Learned estimates of DFT results for possibly hypothetical materials (not first-principles results)

ML-DFT-r2SCAN run on K4Sn3GeO6 [R3] (remark: without LO-TO splitting) finished: top optical phonon = 699 cm-1
ML-DFT-r2SCAN run on Sc2CuInO4 [P-6m2, hexagonal] (remark: without LO-TO splitting) finished: top optical phonon = 671 cm-1
ML-DFT-r2SCAN run on Ag2SiTe3 [Cc, monoclinic] (remark: without LO-TO splitting) finished: top optical phonon = 366 cm-1
ML-r2SCAN+rVV10 run on Ba3PbS5 [I4/mcm] (remark: without LO-TO splitting) finished: top optical phonon = 367 cm-1
ML-r2SCAN+U run on CoNi2GeSO8 [P-1, triclinic] (remark: without LO-TO splitting) finished: top optical phonon = 985 cm-1
ML-DFT-r2SCAN run on SrMg3SiN4 [P4_2/m, tetragonal] (remark: without LO-TO splitting) finished: top optical phonon = 868 cm-1
ML-r2SCAN+rVV10 run on BeF2 [Ibam] (remark: without LO-TO splitting) finished: top optical phonon = 956 cm-1
ML-r2SCAN+U run on Ca3V2Cr3PdF27 [C2, monoclinic] (remark: without LO-TO splitting) finished: top optical phonon = 694 cm-1
ML-r2SCAN+U run on Ba7CeIr3S3O21 [Pc, monoclinic] (remark: without LO-TO splitting) finished: top optical phonon = 1001 cm-1
ML-HSEsol run on Al4SnSe4 [Pa-3, cubic] (remark: without LO-TO splitting) finished: top optical phonon = 421 cm-1
ML-DFT-r2SCAN run on Ag6CaF8 [R-3, rhombohedral] (remark: without LO-TO splitting) finished: top optical phonon = 393 cm-1
ML-DFT-HSE06 run on CuB3P2S2 [P-4m2] (remark: without LO-TO splitting) finished: top optical phonon = 802 cm-1
ML-r2SCANh run on RaZn3Ti4O12 [P4/mmm, tetragonal] (remark: without LO-TO splitting) finished: top optical phonon = 804 cm-1
ML-B3LYP run on Cd8TeSeS6 [P2, monoclinic] (remark: without LO-TO splitting) finished: top optical phonon = 288 cm-1
ML-DFT-r2SCAN run on Na4PbO4 (sodium orthoplumbate) [P-1, triclinic] (remark: without LO-TO splitting) finished: top optical phonon = 584 cm-1
ML-PBEsol+U run on TaInIrF11 [C2/c, monoclinic] (remark: without LO-TO splitting) finished: top optical phonon = 710 cm-1
ML-r2SCAN+U run on Rb2Nb2O5 [P4/mmm, tetragonal] (remark: without LO-TO splitting) finished: top optical phonon = 676 cm-1
ML-r2SCAN+rVV10 run on CrPSe3S [C2/m] (remark: without LO-TO splitting) finished: top optical phonon = 529 cm-1
ML-DFT-r2SCAN run on CdGeP2 [I-42d] (remark: without LO-TO splitting) finished: top optical phonon = 383 cm-1
ML-DFT-r2SCAN run on CuPd3 [P63/mmc] (remark: without LO-TO splitting) finished: top optical phonon = 228 cm-1
ML-DFT-r2SCAN run on Rb5Co2S4Br [I4mm] (remark: without LO-TO splitting) finished: top optical phonon = 324 cm-1
ML-PBE0 run on Ba2LuTaO6 (barium lutetium tantalate) [P-3m1, trigonal] (remark: without LO-TO splitting) finished: top optical phonon = 840 cm-1
ML-r2SCAN+rVV10 run on NbOCl3 (niobium oxytrichloride) [Cmcm, orthorhombic] (remark: without LO-TO splitting) finished: top optical phonon = 727 cm-1
ML-PBE0 run on Sr3CaHf4O12 [Pm, monoclinic] (remark: without LO-TO splitting) finished: top optical phonon = 810 cm-1